Pu<sub>2</sub>PbBaSe<sub>4</sub> (P2/m) / ML-r2SCAN with spin–orbit coupling / spin-splitting energy ΔE (CB) 0.0 meV
Zn<sub>3</sub>PBr<sub>2</sub>F (Pm) / ML-r2SCAN with spin–orbit coupling / spin-splitting energy ΔE (CB) 0.0 meV
Tl<sub>2</sub>MgTe<sub>4</sub> (I-4) / ML-r2SCAN with spin–orbit coupling / spin-splitting energy ΔE (CB) 1.3 meV
Al<sub>10</sub>Te<sub>6</sub>SeS<sub>6</sub> (P31m) / ML-r2SCAN with spin–orbit coupling / spin-splitting energy ΔE (CB) 0.1 meV
Sn<sub>2</sub>IrCoNb<sub>2</sub> (Pm) / ML-r2SCAN with spin–orbit coupling / spin-splitting energy ΔE (CB) 0.0 meV
PaK<sub>3</sub>O<sub>4</sub> (Cmmm) / ML-r2SCAN with spin–orbit coupling / spin-splitting energy ΔE (CB) 0.0 meV
Tb<sub>2</sub>S<sub>3</sub>O<sub>12</sub> (C2/c) / ML-r2SCAN with spin–orbit coupling / spin-splitting energy ΔE (CB) 0.0 meV
RbTeH<sub>5</sub> (Pnma) / ML-r2SCAN with spin–orbit coupling / spin-splitting energy ΔE (CB) 0.0 meV
Cs2RbK3I6 (C2/m) / ML-r2SCAN with spin–orbit coupling / spin-splitting energy ΔE (CB) 0.0 meV
W<sub>2</sub>RhCuO<sub>8</sub> (C2/c) / ML-r2SCAN with spin–orbit coupling / spin-splitting energy ΔE (CB) 0.0 meV
CuSe<sub>3</sub>O<sub>9</sub> (Cc) / ML-r2SCAN with spin–orbit coupling / spin-splitting energy ΔE (CB) 3.3 meV
Zr<sub>2</sub>Na<sub>3</sub>P<sub>5</sub>S<sub>18</sub> (Cc) / ML-r2SCAN with spin–orbit coupling / spin-splitting energy ΔE (CB) 0.5 meV
RbAs (P21/c) / ML-r2SCAN with spin–orbit coupling / spin-splitting energy ΔE (CB) 0.0 meV
Nb<sub>3</sub>Ga<sub>2</sub>HS<sub>6</sub> (P-3c1) / ML-r2SCAN with spin–orbit coupling / spin-splitting energy ΔE (CB) 0.0 meV
La<sub>3</sub>NaBaSbAt<sub>3</sub>S<sub>6</sub> (P-43m) / ML-r2SCAN with spin–orbit coupling / spin-splitting energy ΔE (CB) 0.2 meV
Cu<sub>4</sub>TiB<sub>2</sub>Se<sub>3</sub>S<sub>4</sub> (C2/m) / ML-r2SCAN with spin–orbit coupling / spin-splitting energy ΔE (CB) 0.0 meV